Within ML-r2SCAN, a PtRu electrode on amorphous HfO$_2$, with 4.5 interfacial O atoms per nm² (remark: a learned potential made the glass) is found to have an unrelaxed W$_{sep}$ of 2.20 J/m².
Within ML-r2SCAN, CuMo on amorphous Al2O3 with 4.5 O/nm² between them (remark: a learned potential made the glass) is found to have an unrelaxed W$_{sep}$ of 2.14 J/m².
Within ML-HSE06, TcNd$_6$O$_{12}$ in R$\bar{3}$ (remark: without LO-TO splitting) is found to have a highest Γ-point phonon frequency of 719 cm⁻¹.
Within ML-RPBE, the (331) surface of NiPtZn6 in Fm-3m is found to have a RPBE adsorption energy of O of 0.32 eV.
amorphous Si$_{0.85}$La$_{0.15}$O$_{0.52}$N$_{0.93}$ was studied in ML-r2SCAN+rVV10 (remark: a learned potential made the glass), where its density equals 3.57 g/cm³.
amorphous Al$_2$O$_3$-La$_2$O$_3$ (molar ratio 84:16) was studied in ML-r2SCAN (remark: a learned potential made the glass), where its static k value equals 11.3.
Within ML-r2SCAN+rVV10, TaC2N2H4S in P-1 is found to have a bulk modulus B of 21.0 GPa.
Within ML-r2SCAN+rVV10, amorphous Ta$_2$O$_5$–SiO$_2$–ZrO$_2$–GeO$_2$ (52.7 mol% Ta$_2$O$_5$, 29 mol% SiO$_2$, 10.7 mol% ZrO$_2$, 7.6 mol% GeO$_2$) (remark: a learned potential made the glass) is found to have a formation energy E$_f$ of -2.99 eV atom⁻¹.
CuC$_3$N$_4$H$_5$S in P2$_1$/c was studied in ML-r2SCAN+rVV10, where its effective hole mass equals 5.5 m₀.
The Ag–Cu exchange defect in AuAg$_9$Cu$_6$La$_2$ in P$\bar{3}$m1 (charge: 0) was studied in ML-r2SCAN, where its defect formation energy E$_{form}$ of a closely spaced antisite pair equals -0.13 eV.
Rb$_3$GePSe$_7$ in P$\bar{1}$ was studied in ML-r2SCAN+rVV10 (remark: without LO-TO splitting), where its highest Γ-point phonon frequency equals 449 cm⁻¹.
Within ML-r2SCAN, ZrAl$_2$SrO$_6$ in P312 is found to have a ΔE$_f$ of -3.39 eV atom⁻¹.